Neural-network predictions for materials that may not exist (not simulated directly):

With ML-r2SCAN+rVV10, we obtain for a-Nb28Te34S38 (remark: a learned potential made the glass) an elastic modulus of 32.8 GPa. Calculations on amorphous 46.4HfO2–43.1PbO–10.5Al2O3 (mol%) with ML-r2SCAN+rVV10 (remark: a learned potential made the glass) yield an elastic modulus of 70 GPa. With ML-r2SCAN+rVV10, we obtain for amorphous 57.5In2O3–42.5SnO2 (mol%) (remark: a learned potential made the glass) an elastic modulus of 113 GPa. Calculations on amorphous 41.8Nb2O5–51.1TiO2–7.1HfO2 (mol%) with ML-r2SCAN+rVV10 (remark: a learned potential made the glass) yield an elastic modulus of 87 GPa. With ML-r2SCAN+rVV10, we obtain for amorphous Bi65Zr31Ba4 oxide (remark: a learned potential made the glass) an elastic modulus of 58 GPa. Calculations on Ta51Ti31Zr18 amorphous alloy with ML-DFT-r2SCAN (remark: a learned potential made the glass; the modulus is about 15% above a fully relaxed glass's) yield an elastic modulus of 95 GPa. With ML-r2SCAN+rVV10, we obtain for amorphous Ge26Sb34S40 (remark: a learned potential made the glass) an elastic modulus of 29.4 GPa. With ML-r2SCAN+rVV10, we obtain for amorphous La88Al8B4 oxide (remark: a learned potential made the glass) an elastic modulus of 79 GPa. With ML-r2SCAN+rVV10, we obtain for a-Zr43S57 (remark: a learned potential made the glass) an elastic modulus of 93 GPa. With ML-r2SCAN+rVV10, we obtain for amorphous Al81Te11Pt8 oxide (remark: a learned potential made the glass) an elastic modulus of 137 GPa. Calculations on amorphous Si55Nb29Hf16 oxide with ML-r2SCAN+rVV10 (remark: a learned potential made the glass) yield an elastic modulus of 66 GPa. Calculations on amorphous Hf81Y12Al7 oxide with ML-r2SCAN+rVV10 (remark: a learned potential made the glass) yield an elastic modulus of 147 GPa.